Neither calculated nor measured, every value below is a machine-learned model's estimate of what the named method would find. Some random noise has been added.

At the ML-estimated r2SCAN meta-GGA level, the work of separation (relaxed, with the impurity staying on whichever surface gives the lower energy) for TiAl(101) in contact with fluorite-type NiSi2(111) across an interface containing C at 1/4 monolayer coverage (remark: not checked against measurements) is 2.6 J/m².
[ML-estimated r²SCAN+rVV10] The impurity-modified work of separation for a layer of TiN(001) on a substrate of HfO2(100) (polar orthorhombic hafnia type) with 7.1e14 atoms/cm² of F sandwiched between them (remark: this method failed a lab check: a work of adhesion's change between two substrates) is 1.2 J/m².
For the interfacial work of separation (both surfaces relaxed, impurity retained by the one that binds it more strongly) for the interface between Pb(001) and anti-rutile-type Ti2N(111) containing 1 ML of B (remark: not checked against measurements), the ML-estimated r2SCAN meta-GGA value is 1.56 J/m².
The work of separation that ML-estimated r²SCAN+rVV10 assigns to Au(111) on C40-type VSi2(0001) with 1.3e15 Zr atoms per square centimetre trapped beneath the film (remark: this method has passed no lab check, and failed one on pairs that react) is 3.63 J/m².
If ML-estimated r2SCAN meta-GGA is used for the interface between Pt(111) and spinel-type MgAl2O4(001) containing 8.4e14 Cl atoms per square centimetre (remark: not checked against measurements), the resulting relaxed adhesion energy (work per area to split the interface, minimized over which surface keeps the impurity) is 0.08 J/m².
